Surrogate-model predictions

| compound | functional | remark | work of separation W_sep [J m-2] |
|---|---|---|---|
| LiPd(0001) deposited on Ni3N(11-21) | estimated r2SCAN+rVV10 | - | 3.42 |
| Na(110) bonded to KMgF3(110) (cubic perovskite structure) | estimated r2SCAN+rVV10 | this method failed a lab check: a work of adhesion's change between two substrates | 0.39 |
| Pm-3m CoAl(110) on I41/a BaWO4(101) | estimated r2SCAN+rVV10 | this method failed a lab check: work of separation | 0.43 |
| bcc W(110) deposited on YZn(111) | estimated r2SCAN+rVV10 | - | 3.4 |
| TiSb2(101) deposited on LaCd(100) | estimated r2SCAN+rVV10 | - | 2.22 |
| BaAg5(0001) deposited on Ag(110) | estimated r2SCAN+rVV10 | - | 1.91 |
| Li(111) deposited on Ti6O(0001) | estimated r2SCAN+rVV10 | - | 1.98 |
| Ti(0001) deposited on YB12(111) | estimated r2SCAN+rVV10 | - | 8.39 |
| ScS(100) deposited on GaSb(110) | estimated r2SCAN+rVV10 | this method failed a lab check: work of separation | 0.71 |
| P4/nmm NdOBr(001) on Fm-3m NaCl(100) | estimated r2SCAN+rVV10 | - | 0.3 |
| LiC(011) deposited on In2Ge2O7(010) | estimated r2SCAN+rVV10 | - | 1.45 |
| Sc(0001) bonded to C-terminated W2C(110) (ζ-Fe2N structure) | estimated r2SCAN+rVV10 | this method has passed no lab check, and failed one on pairs that react | 4.23 |
| Pm-3m TmAu(100) on Pmc21 ScAlN2(010) [wurtzite (10-10)] | estimated r2SCAN+rVV10 | this method failed a lab check: work of separation | 2.17 |
| SrNb4O6(001) deposited on AcH2(111) | estimated r2SCAN+rVV10 | - | 1.28 |
| DyH2(111) deposited on Sb2Te(0001) | estimated r2SCAN+rVV10 | - | 0.99 |
| Pm-3m BaSnO3(110) on Fm-3m RbI(110) | estimated r2SCAN+rVV10 | - | 0.62 |
| MgCu2(111) deposited on ScAl3(100) | estimated r2SCAN+rVV10 | - | 3.05 |
| MgAu(100) deposited on La2O2S(01-11) | estimated r2SCAN+rVV10 | this method failed a lab check: work of separation | 0.95 |
| Sc(0001) bonded to NbB(010) (CrB structure) | estimated r2SCAN+rVV10 | this method has passed no lab check, and failed one on pairs that react | 3.85 |
| RbTmS2(10-14) deposited on Sr2NI(10-14) | estimated r2SCAN+rVV10 | - | 1.06 |
| PtSb(10-11) deposited on cubic CuI(100) | estimated r2SCAN+rVV10 | this method failed a lab check: work of separation | 0.84 |
| C2/c BiO2(100) on P-4m2 InGaP2(100) [zincblende (110)] | estimated r2SCAN+rVV10 | - | 1.36 |
| FePt(101) deposited on HoTl(110) | estimated r2SCAN+rVV10 | - | 3.07 |
| KBr(110) deposited on CaZrO3(001) | estimated r2SCAN+rVV10 | - | 0.5 |
| YCu5(10-10) deposited on Au(110) | estimated r2SCAN+rVV10 | - | 3.33 |
| Zr2InN(0001) deposited on Bi2O2Se(112) | estimated r2SCAN+rVV10 | this method failed a lab check: work of separation | 4.14 |
| PbTe(110) deposited on TiO2(110) [P42/mnm] | estimated r2SCAN+rVV10 | - | 0.6 |
| Ce(111) bonded to CaWO4(112) (scheelite structure) | estimated r2SCAN+rVV10 | this method failed a lab check: a work of adhesion's change between two substrates | 1.4 |
| C2/m Pt3Si(10-1) on Fd-3m La2Zr2O7(110) | estimated r2SCAN+rVV10 | this method failed a lab check: work of separation | 1.39 |
| Cr3Si(100) deposited on FePd(101) | estimated r2SCAN+rVV10 | - | 4.03 |
| Ru(10-11) deposited on BaCO3(101) | estimated r2SCAN+rVV10 | this method failed a lab check: work of separation | 0.77 |
| AgMg(110) bonded to BN(0001) (layered boron nitride structure) | estimated r2SCAN+rVV10 | this method failed its lab check | 0.3 |